Estimated by a model fitted to DFT

* La(001) on V-ended V2AlC(0001) (211 MAX structure): ML-predicted r²SCAN+rVV10 (remark: this method has passed no lab check, and failed one on pairs that react) separation work 2.8 J m-2
* tetragonal MoSi₂(001)/B1 TbTe(100) interface: ML-predicted r²SCAN+rVV10 ideal work of separation (W_sep) 1.6 J m-2
* RuAl(110)/HfSi₂(101) interface: ML-predicted r²SCAN+rVV10 (remark: this method has passed no lab check, and failed one on pairs that react) separation work 3.6 J m-2
* Ba(110)/B-terminated YB₂(0001) interface: ML-predicted r²SCAN+rVV10 (remark: this method has passed no lab check, and failed one on pairs that react) separation work 3.2 J m-2
* cubic ZrRh₃(110)/rhombohedral B₁₃C₂(0001) interface: ML-predicted r²SCAN+rVV10 ideal work of separation (W_sep) 4.4 J m-2
* L12 PaIr₃(110)/β-Mn-type Mo₃Al₂C(100) interface: ML-predicted r²SCAN+rVV10 ideal work of separation (W_sep) 4.7 J m-2
* cubic Ni₃Ge(111)/cubic Pd₁₃Te₃(111) interface: ML-predicted r²SCAN+rVV10 ideal work of separation (W_sep) 3.2 J m-2
* hexagonal YCu₅(101̄0)/orthorhombic MoP₂(010) interface: ML-predicted r²SCAN+rVV10 ideal work of separation (W_sep) 2.8 J m-2
* Td-TaIrTe₄(001)/bct In(101) interface: ML-predicted r²SCAN+rVV10 ideal work of separation (W_sep) 0.5 J m-2
* La(111)/Al-terminated AlB₂(0001) interface: ML-predicted r²SCAN+rVV10 (remark: this method has passed no lab check, and failed one on pairs that react) separation work 2.4 J m-2
* P3112 V6C5(0001) on F-43m GaSb(111)A: ML-predicted r²SCAN+rVV10 (remark: this method failed a lab check: work of separation) ideal work of separation (W_sep) 1.8 J m-2
* rhombohedral Sr₂NI(0001)/trigonal SrMg₂N₂(0001) interface: ML-predicted r²SCAN+rVV10 ideal work of separation (W_sep) 0.2 J m-2
* cubic Ge(111)/trigonal SrSb₂O₆(112̄0) interface: ML-predicted r²SCAN+rVV10 ideal work of separation (W_sep) 1.6 J m-2
* CuZn(110) on KBr(001) (rock salt structure): ML-predicted r²SCAN+rVV10 (remark: this method failed a lab check: a work of adhesion's change between two substrates) separation work 0.4 J m-2
* La(001) on NaF(110) (rock salt structure): ML-predicted r²SCAN+rVV10 (remark: this method failed a lab check: a work of adhesion's change between two substrates) separation work 0.7 J m-2
* Pa-3 CuS2(110) on Fm-3m Cu(110): ML-predicted r²SCAN+rVV10 ideal work of separation (W_sep) 2.2 J m-2
* FeB-type ZrGe(010)/tetragonal InBi(102) interface: ML-predicted r²SCAN+rVV10 ideal work of separation (W_sep) 1.3 J m-2
* pyrite-type PdAs₂(100)/hexagonal TaB₂(101̄2) interface: ML-predicted r²SCAN+rVV10 ideal work of separation (W_sep) 2.8 J m-2
* cubic MgSe₂(110)/half-Heusler YNiSb(110) interface: ML-predicted r²SCAN+rVV10 ideal work of separation (W_sep) 1.9 J m-2
* Pm-3m LaSn3(111) on Pm-3m MgAg(111): ML-predicted r²SCAN+rVV10 ideal work of separation (W_sep) 1.6 J m-2
* tetragonal ZrS(001)/413 MAX phase AlTi₄N₃(0001) interface: ML-predicted r²SCAN+rVV10 ideal work of separation (W_sep) 3 J m-2
* hexagonal AlB₂(101̄2)/half-Heusler ZrCoBi(100) interface: ML-predicted r²SCAN+rVV10 (remark: this method failed a lab check: work of separation) ideal work of separation (W_sep) 2.9 J m-2
* sulvanite-type Cu₃VSe₄(110)/orthorhombic Bi₂TeO₅(100) interface: ML-predicted r²SCAN+rVV10 ideal work of separation (W_sep) 0.5 J m-2
* rhombohedral Pd₂₀Te₇(011̄2)/monoclinic Ba₂TiO₄(001) interface: ML-predicted r²SCAN+rVV10 (remark: this method failed a lab check: work of separation) ideal work of separation (W_sep) 0.8 J m-2